Formula	Space group	Case	Theory	Remark	Result
Al₀.₂₅Ga₀.₇₅As/In₀.₄₃₇₅Al₀.₃₁₂₅Ga₀.₂₅As₀.₂₅P₀.₇₅ grown on GaAs(001)	-	-	ML-HSE06 + SOC	this method failed a lab check	valence band lineup (Al₀.₂₅Ga₀.₇₅As measured from In₀.₄₃₇₅Al₀.₃₁₂₅Ga₀.₂₅As₀.₂₅P₀.₇₅) 0.34 eV
NbAu/amorphous HfO₂ gate stack	-	-	ML-DFT (r2SCAN)	a learned potential made the glass	unrelaxed work of separation 1.50 J/m²
tetragonal SnZnCu₂Se₄	I-4	substitutional Co on the Zn site (Co_Zn)	ML-r2SCAN with HSE06 band edges	further charges may be stable	charge-state transition level (0/-) referenced to the VBM 1.00 eV
Nb₃Ni/amorphous Al₂O₃ gate stack	-	-	ML-DFT (r2SCAN)	a learned potential made the glass; this method failed a lab check	effective work function 3.93 eV
melt-quenched amorphous Ta₂O₅-doped B₂O₃ (21 mol% Ta₂O₅)	-	-	ML-r2SCAN+rVV10	a learned potential made the glass	density (d) 3.56 g/cc
Mn6NiAuIr2	P4/mmm	-	ML-DFT (r2SCAN)	-	ω_p 3.43 eV
Cs2LiScCl6	R-3m	-	ML-r2SCAN+rVV10	-	valence-band hole effective mass 2.42 m0
tetragonal Ga₂ZnS₄	I-4	Ga and Zn on each other's sites, charge: 0	ML-r2SCAN+rVV10	-	site-exchange energy for two neighboring atoms 0.54 eV
cubic CuNiMn₂	F-43m	-	ML-DFT (r2SCAN)	-	estimated E_gap 0.00 eV
tetragonal Sn₄Rh₃NiBa₂	P-4m2	-	ML-DFT (r2SCAN)	-	shear modulus of elasticity 18.9 GPa
monoclinic Mn₂Sr₂OS₂Cl₂	P2₁	-	ML-hybrid DFT (HSE06)	-	estimated E_gap 3.63 eV
Ag2RaCoV2O8	P-3	-	ML-r2SCAN+U	-	CBM effective mass 3.3 m0
CaInSnSb3	P3m1	(10-11) surface	ML-DFT (r2SCAN)	-	surface energy per unit area 0.40 J/m²
cubic Al₈SbAs₇	F-43m	substitutional La on the Al site (La_Al)	ML-hybrid DFT (HSE06)	further charges may be stable	charge-state transition level (+/0) referenced to the VBM 0.11 eV
rhombohedral HfCdO₃	R3c	Cd diffusing interstitially, ion charge: 2, path: the easiest	ML-r2SCAN on a learned potential's paths	-	activation energy for migration 0.72 eV
NaGeB6	C2/c	-	ML-hybrid DFT (HSE06)	-	electronic contribution to the dielectric constant 7.11